# Learned estimates of DFT results for materials that may not exist (not calculations)

crystal, space group, system, method, remark, formation energy with Fermi level at valence band top (charge +1) [eV]
trigonal tellurium, No. 152, "I_Te center, at the allowed chemical potentials that minimize its formation energy", ML-r2SCAN+rVV10 with HSE06 band edges, further charges may be stable, 1.09
cuspidine-type La4Ga2O9, -, "V_Ga center, at the allowed chemical potentials that minimize its formation energy", ML-r2SCAN with HSE06 band edges, further charges may be stable, 2.15
monoclinic Mg6TeS5, No. 12, "V_Te center, at the allowed chemical potentials that minimize its formation energy", ML-r2SCAN with HSE06 band edges, further charges may be stable, -0.53
monoclinic monocalcium silicate, No. 14, "P_Si center, at the allowed chemical potentials that minimize its formation energy", ML-r2SCAN with HSE06 band edges, further charges may be stable, -3.18
La2O2Se, P-3m1, "Mg on La's site, in the growth that favours it most", ML-r2SCAN with HSE06 band edges, further charges may be stable, 2.08
monoclinic Ag2In2Se3S, No. 5, "Mn_In center, at the allowed chemical potentials that minimize its formation energy", ML-r2SCAN+rVV10 with HSE06 band edges, further charges may be stable, 0.70
monoclinic CaInF5, No. 15, "Sm_Ca center, at the allowed chemical potentials that minimize its formation energy", ML-r2SCAN with HSE06 band edges, further charges may be stable, -4.64
monoclinic BaGe(PO4)2, No. 12, "As_Ge center, at the allowed chemical potentials that minimize its formation energy", ML-r2SCAN with HSE06 band edges, further charges may be stable, -2.57
hexagonal La3CuSiSe7, No. 173, "F_Se center, at the allowed chemical potentials that minimize its formation energy", ML-r2SCAN+rVV10 with HSE06 band edges, further charges may be stable, 0.12
cubic ordered Ge0.125Si0.875, No. 215, "Li_i center, at the allowed chemical potentials that minimize its formation energy", ML-r2SCAN with HSE06 band edges, further charges may be stable, -0.05
tetragonal MgCd2ZnSe4, No. 82, "Pt_Zn center, at the allowed chemical potentials that minimize its formation energy", ML-r2SCAN+rVV10 with HSE06 band edges, further charges may be stable, 1.08
monoclinic Ba2BiSbO6, No. 12, "La_Ba center, at the allowed chemical potentials that minimize its formation energy", ML-r2SCAN with HSE06 band edges, further charges may be stable, -0.84
trigonal Sr2Tm2TeIO11, No. 150, "V_Tm center, at the allowed chemical potentials that minimize its formation energy", ML-r2SCAN with HSE06 band edges, further charges may be stable, 3.94
rhombohedral Ba3(SbO3)2, No. 167, "O_i center, at the allowed chemical potentials that minimize its formation energy", ML-r2SCAN with HSE06 band edges, further charges may be stable, 0.73
hexagonal SrCaTeSe, No. 186, "La_Ca center, at the allowed chemical potentials that minimize its formation energy", ML-r2SCAN+rVV10 with HSE06 band edges, further charges may be stable, -1.79
dmitryivanovite (calcium monoaluminate), -, "Eu_Ca center, at the allowed chemical potentials that minimize its formation energy", ML-r2SCAN with HSE06 band edges, further charges may be stable, -3.09
Na8Tl3As3Se2S8, Cc, "As on Tl's site, in the growth that favours it most", ML-r2SCAN+rVV10 with HSE06 band edges, further charges may be stable, 0.14
hexagonal ScAlCO, No. 186, "Au_Sc center, at the allowed chemical potentials that minimize its formation energy", ML-r2SCAN with HSE06 band edges, further charges may be stable, 4.55
SrCO3, Pnma, "I on O's site, in the growth that favours it most", ML-r2SCAN with HSE06 band edges, further charges may be stable, 0.31
monoclinic lanthanum orthoniobate, No. 15, "W_Nb center, at the allowed chemical potentials that minimize its formation energy", ML-r2SCAN with HSE06 band edges, further charges may be stable, -3.86
MgP2O6, C2/c, "interstitial H, in the growth that favours it most", ML-r2SCAN with HSE06 band edges, further charges may be stable, -2.41
CaLaSbTe, R3m, "La on Ca's site, in the growth that favours it most", ML-r2SCAN+rVV10 with HSE06 band edges, further charges may be stable, -0.88
hexagonal gallium monosulfide, No. 194, "F_S center, at the allowed chemical potentials that minimize its formation energy", ML-r2SCAN+rVV10 with HSE06 band edges, further charges may be stable, 0.60
BaSrZn2O2Se2, P3m1, "Pr on Sr's site, in the growth that favours it most", ML-r2SCAN with HSE06 band edges, further charges may be stable, -2.03
orthorhombic calcium pyroniobate, No. 36, "Cl_O center, at the allowed chemical potentials that minimize its formation energy", ML-r2SCAN with HSE06 band edges, further charges may be stable, -2.04
tetragonal MgSiSb2, No. 122, "Te_Sb center, at the allowed chemical potentials that minimize its formation energy", ML-r2SCAN+rVV10 with HSE06 band edges, further charges may be stable, 0.65
tetragonal AgGa2AsSe2, No. 119, "F_Se center, at the allowed chemical potentials that minimize its formation energy", ML-r2SCAN with HSE06 band edges, further charges may be stable, 1.05
rhombohedral ordered GeS0.875Se0.125, No. 160, "H_i center, at the allowed chemical potentials that minimize its formation energy", ML-r2SCAN+rVV10 with HSE06 band edges, further charges may be stable, 0.92
monoclinic Mg2Si2As3P, No. 5, "V_As center, at the allowed chemical potentials that minimize its formation energy", ML-r2SCAN with HSE06 band edges, further charges may be stable, 2.02
orthorhombic Sr2SiSe4, No. 62, "Si_i center, at the allowed chemical potentials that minimize its formation energy", ML-r2SCAN+rVV10 with HSE06 band edges, further charges may be stable, 1.47
BAsO4, P3121, "F on O's site, in the growth that favours it most", ML-r2SCAN with HSE06 band edges, further charges may be stable, -1.74
trigonal InSiO3, No. 162, "Te_O center, at the allowed chemical potentials that minimize its formation energy", ML-r2SCAN with HSE06 band edges, further charges may be stable, 1.48